Surrogate-model predictions

| compound | theory | remark | work of separation [J/m2] |
|---|---|---|---|
| Rh₂P(110) on NbO(100) | estimated r2SCAN+rVV10 | - | 3.6 |
| LuMg(100) on CdF₂(110) | estimated r2SCAN+rVV10 | this method failed a lab check: work of separation | 3.88 |